compound	symmetry	functional	predicted band-gap energy [eV]
Cu4ZrO4	P1	ML-DFT (r2SCAN)	0.45
ordered CaTe₀.₂₅Se₀.₇₅	#160	ML-DFT (r2SCAN)	2.83